Cu2KAsS4 in I-42m / ML-r2SCAN+rVV10 / electron band mass 0.56 m0
junction between La0.5Y0.5ScO3 and Ba0.5Ca0.5TiO3, coherently strained to (001)-oriented AgSbO3 / an ML model of a dielectric-dependent hybrid + SOC (remark: this method failed a lab check) / conduction band offset Ec(Ba0.5Ca0.5TiO3) − Ec(La0.5Y0.5ScO3) -2.82 eV
junction between In0.4375Al0.5625As and MgS0.3125Se0.6875, coherently strained to (110)-oriented InP / ML-HSE06 + SOC (remark: this method failed a lab check) / valence band offset Ev(In0.4375Al0.5625As) − Ev(MgS0.3125Se0.6875) 1.81 eV
CoAl(110)/VB(101) interface / ML-r2SCAN+rVV10 (remark: this method failed a lab check) / work of interfacial separation per unit area 4.10 J/m²
Pt6Si5 in P2_1/m, (103) facet / ML-r2SCAN meta-GGA / work function Φ 4.92 eV
Ag2CrO4 (silver chromate) in Fddd, (001) facet / ML-r2SCAN meta-GGA / surface formation energy 0.33 J/m²
junction between In0.5625Al0.4375P and In0.1875Al0.375Ga0.4375As, coherently strained to (001)-oriented GaAs / ML-HSE06 + SOC (remark: this method failed a lab check) / conduction band offset Ec(In0.1875Al0.375Ga0.4375As) − Ec(In0.5625Al0.4375P) -0.01 eV
Ni4Ca3P4 in P-1, (01-1) facet / ML-RPBE / ΔE_C (RPBE) 2.90 eV
NaZn2(HAsO4)(AsO4) in P-1 / ML-r2SCAN meta-GGA / G 21.3 GPa
non-crystalline W-Zr (30 at.% Zr, balance W) / ML-r2SCAN meta-GGA (remark: a learned potential made the glass) / mass density ρm 14.20 g cm⁻³
Bi4ZnMg6Eu2Sb2 in P2_1, (001) facet, from the bulk band edges / ML-r2SCAN+rVV10 / VBM depth below vacuum 3.67 eV
Ca4Sb2O(001)/Si2CN4(100) / ML-r2SCAN+rVV10 with HSE06 band edges / valence band offset Ev(Ca4Sb2O) − Ev(Si2CN4) 2.69 eV
La2GaSi in P4/mmm / ML-r2SCAN meta-GGA / predicted bandgap 0.00 eV
Na3BiCO7V in P2_1/m / ML-r2SCAN+U (remark: without LO-TO splitting) / maximum zone-center phonon frequency (no LO-TO splitting) 1558 cm^-1
Li2Na2B2O5 in Cmcm, T/K = 300 / ML-r2SCAN meta-GGA / monoisotopic lattice thermal conductivity 2.50 W/m·K
Cu2GaSmK3Te16 in P1 / ML-r2SCAN+rVV10 / direction-averaged phonon thermal conductivity of the isotopically pure crystal at 300 K from the Boltzmann transport equation with r2SCAN 0.322 W/m·K
Ca2N/Si(111), with segregated B / ML-r2SCAN meta-GGA / interfacial energy 0.07 J/m²
TaGaMn4 in P-3m1 / ML-r2SCAN meta-GGA / E_form -0.06 eV per atom
amorphous Si82Al18 oxynitride with 8% N / ML-r2SCAN+rVV10 (remark: a learned potential made the glass) / mass density ρm 2.38 g cm⁻³
Hg8Co8PuPm6 in P2/m / ML-PBEsol + SOC / intrinsic resistivity at 300 K 96 uOhm cm
Ti(0001) on BeAl2O4(101) (olivine structure) / ML-r2SCAN+rVV10 with HSE06 band edges / n-SBH 3.66 eV
BaSi6ON8 in Imm2, P atom occupying a Si lattice site (P_Si) / ML-HSE06 hybrid DFT (remark: further charges may be stable) / (+1/0) thermodynamic transition level above the valence band edge 4.61 eV
Na3CoCl6 in P-31c / ML-r2SCAN meta-GGA (remark: without LO-TO splitting) / maximum zone-center phonon frequency (no LO-TO splitting) 312 cm^-1
Ir3Rh2AlZr2 in Amm2 / ML-r2SCAN meta-GGA / predicted bandgap 0.00 eV